* ordered NiRhAs$_{0.5}$P$_{0.5}$ (P4mm), neutral V$_{\mathrm{As}}$, under arsenic-rich conditions: ML-r²SCAN formation energy 3.04 eV
* YIr$_{3}$Cu$_{2}$ (P6/mmm), Ir_Y–Y_Ir double antisite, charge: 0: ML-r²SCAN close anti-site pair energy 3.71 eV
* Fe(110) on LaPO4(001) (monazite structure): ML-r²SCAN+rVV10 (remark: this method failed a lab check) W$_{sep}$ 1.05 J/m2
* tetragonal AlInP$_{2}$(100) [zincblende (110)]/monoclinic NdPO$_{4}$(001): ML-r²SCAN+rVV10 (remark: this method failed a lab check) W$_{sep}$ 0.92 J/m2
* K$_{4}$H$_{12}$C$_{8}$S$_{5}$O$_{16}$F$_{14}$ (P-1): ML-r²SCAN+rVV10 effective mass of a hole (m*$_{h}$) 22.7 m_e
* Si$_{18}$Ga$_{12}$ (P2$_{1}$/c): ML-r²SCAN+rVV10 effective mass of a hole (m*$_{h}$) 0.36 m_e
* GaAs$_{0.875}$P$_{0.125}$/Al$_{0.6875}$Ga$_{0.3125}$As$_{0.875}$Sb$_{0.125}$ (substrate: GaAs(001)): ML-HSE06 + spin-orbit coupling (remark: this method failed a lab check) conduction band offset (Al$_{0.6875}$Ga$_{0.3125}$As$_{0.875}$Sb$_{0.125}$ relative to GaAs$_{0.875}$P$_{0.125}$) 0.13 eV
* PbSb$_{2}$O$_{4}$ (Pm): ML-HSE06 estimated energy gap 2.85 eV
* CsMg(BF$_{4}$)$_{3}$ (R3c), F$_{\mathrm{i}}$: ML-HSE06 (remark: further charges may be stable) trap level E$_{t}$ − E$_{v}$ (0/1-) 3.19 eV
* crystalline Mo3W on amorphous ZrO2 with 4.5 O/nm² between them: ML-r²SCAN (remark: a learned potential made the glass; this method failed a lab check) effective work function 4.15 eV
* amorphous Si52Al35V13 oxynitride with 11% N: an ML model of a learned potential mass density ρ$_{m}$ 2.66 g cm⁻³
* CuCdBr4·4H2O (P-1): ML-r²SCAN+rVV10 and HSE06 static dielectric constant 6.8
* Lu4Hf3Fe8O24 (Cmc21): ML-r²SCAN (remark: without LO-TO splitting) highest optical phonon frequency at Γ 762 1/cm
* Mg3Ga2N4 (P-3m1): ML-HSE06 electronic dielectric constant 5.24
* Cu$_{3}$Au(111)/rutile-structured SnO$_{2}$(100): ML-r²SCAN+rVV10 (remark: this method failed a lab check) W$_{sep}$ 1.19 J/m2
* P$_{0.7}$Ta$_{0.3}$O$_{2.5}$/4H-SiC heterojunction: ML-r²SCAN with hybrid band edges (remark: a learned potential made the glass; this method failed a lab check) conduction band offset (P$_{0.7}$Ta$_{0.3}$O$_{2.5}$ relative to 4H-SiC) 2.54 eV
* FeCF2 (C2/m), (401) surface, from the bulk band edges: ML-HSE06 ionization potential 6.86 eV
* Ti$_{2}$Pd deposited on InGaP$_{2}$(110): ML-r²SCAN with HSE06 band edges (remark: this method failed a lab check) Φ$_{Bn}$ 0.75 eV
* BaAg$_{2}$GeSe$_{4}$ (I222), As$_{\mathrm{Se}}$: ML-DD-RSH-CAM (remark: further charges may be stable) trap level E$_{t}$ − E$_{v}$ (0/1-) 0.20 eV
* In$_{3}$Po$_{2}$Te$_{2}$ (R-3m): ML-r²SCAN ρ(300 K) 70 uOhm cm
* BaLaYHfO$_{6}$ (P2$_{1}$): ML-r²SCAN effective mass of a hole (m*$_{h}$) 3.7 m_e
* germanium-arsenic-selenium glass (10 at.% Ge, 38 at.% As and 52 at.% Se): ML-r²SCAN+rVV10 (remark: a learned potential made the glass) formation energy per atom -0.06 eV per atom
* Rh$_{3}$(SbO$_{4}$)(PO$_{4}$)$_{2}$ (Cmcm): ML-r²SCAN modulus of elasticity in shear 77 GPa
* Y$_{3}$AuPdAl$_{2}$Sn$_{2}$ (Amm2): ML-r²SCAN Drude plasma frequency 2.66 eV
* Sr$_{3}$PdPt$_{8}$ (R-3m): ML-r²SCAN, from the Fermi surface mean free-carrier plasma frequency ω$_{pl}$ 3.42 eV
* Al$_{22.3}$Si$_{16.8}$O$_{48.7}$N$_{12.2}$ glass: an ML model of a learned potential mass density ρ$_{m}$ 2.75 g cm⁻³
* FeN$_{2}$ (Pnnm), (100) face: ML-r²SCAN meta-GGA (r2SCAN) adsorption energy for *S -0.64 eV
* Al$_{0.125}$Ga$_{0.875}$As/In$_{0.0625}$Ga$_{0.9375}$P (substrate: GaAs(001)): ML-HSE06 + spin-orbit coupling (remark: this method failed a lab check) valence band offset (Al$_{0.125}$Ga$_{0.875}$As relative to In$_{0.0625}$Ga$_{0.9375}$P) 0.23 eV
* cubic ZnSe(110)/tetragonal AlGaAs$_{2}$(112) [zincblende (110)] heterostructure: ML-r²SCAN+rVV10 with HSE06 band edges valence band offset (ZnSe relative to AlGaAs$_{2}$) -0.82 eV
* CuSn(NH$_{3}$)$_{2}$(OH)$_{6}$ (P-1): ML-r²SCAN+rVV10 modulus of elasticity in shear 16.2 GPa
* P-4m2 AlInP2(112) [zincblende (110)] on Fd-3m MgSc2S4(110): ML-r²SCAN+rVV10 with HSE06 band edges valence band offset (AlInP$_{2}$ relative to MgSc$_{2}$S$_{4}$) 1.29 eV
* LaMn$_{2}$GeN (P2): ML-DD-r²SCANH estimated energy gap 0.40 eV